# A fitted model's guesses (not simulated directly)

monoclinic WIr7Sr6O27 (Pm) by ML-r2SCAN meta-GGA -> energy of cohesion 5.3 eV atom⁻¹
triclinic C12H8ClTaO2S2 (P-1) by ML-r²SCAN+rVV10 -> energy of cohesion 5.4 eV atom⁻¹
monoclinic W2V4Ge3C3 (C2/c) by ML-r2SCAN meta-GGA -> energy of cohesion 6.1 eV atom⁻¹
orthorhombic Hf3MgO (Cmcm) by ML-r2SCAN meta-GGA -> energy of cohesion 5.8 eV atom⁻¹
orthorhombic Pt7Pd16Co7Mn2 (Immm) by ML-r2SCAN meta-GGA -> energy of cohesion 4.7 eV atom⁻¹
tetragonal AlCu3Li4 (I4/mmm) by ML-r2SCAN meta-GGA -> energy of cohesion 2.8 eV atom⁻¹
Ba14Sr4PdAu (Cmmm) by ML-r2SCAN meta-GGA -> energy of cohesion 2.3 eV atom⁻¹
triclinic PtNi2ScLa (P-1) by ML-r²SCAN+rVV10 -> energy of cohesion 5.5 eV atom⁻¹
monoclinic Sn3H20Pb3C24O24 (C2/c) by ML-r²SCAN+rVV10 -> energy of cohesion 5.1 eV atom⁻¹
tetragonal W2Ru3Pd3InMn (P4/mmm) by ML-r2SCAN meta-GGA -> energy of cohesion 5.4 eV atom⁻¹
AuIn8S2 (C2/m) by ML-r2SCAN meta-GGA -> energy of cohesion 2.9 eV atom⁻¹
Rb6InFe4SiAgS12 (Pc) by ML-r²SCAN+rVV10 -> energy of cohesion 3.9 eV atom⁻¹
GeWO4 (P2/c) by ML-r2SCAN meta-GGA -> energy of cohesion 5.8 eV atom⁻¹
cubic PdRhCaY (F-43m) by ML-r2SCAN meta-GGA -> energy of cohesion 4.7 eV atom⁻¹
rhombohedral Zr2Th4CsSi7 (R-3m) by ML-r2SCAN meta-GGA -> energy of cohesion 5.6 eV atom⁻¹
NaCdF3 (Pnma) by ML-r2SCAN meta-GGA -> energy of cohesion 3.6 eV atom⁻¹
Al4Ag4Sn3Ge (Pca21) by ML-r2SCAN meta-GGA -> energy of cohesion 3.2 eV atom⁻¹
orthorhombic Ir6Fe7Mn2Sc2 (Cmmm) by ML-r2SCAN meta-GGA -> energy of cohesion 5.7 eV atom⁻¹
monoclinic Rh3Pt4TiSr4 (Pm) by ML-r2SCAN meta-GGA -> energy of cohesion 4.9 eV atom⁻¹
tetragonal HgW5Ta2Ti (P4/nmm) by ML-r2SCAN meta-GGA -> energy of cohesion 6.8 eV atom⁻¹
hexagonal Zr7N (P63/mmc) by ML-r2SCAN meta-GGA -> energy of cohesion 6.1 eV atom⁻¹
orthorhombic GaIn5Y2 (Pbam) by ML-r2SCAN meta-GGA -> energy of cohesion 3.4 eV atom⁻¹
monoclinic Cu2IrSr5 (C2/c) by ML-r2SCAN meta-GGA -> energy of cohesion 3.1 eV atom⁻¹
rhombohedral CoPd2K2 (R-3m) by ML-r2SCAN meta-GGA -> energy of cohesion 2.8 eV atom⁻¹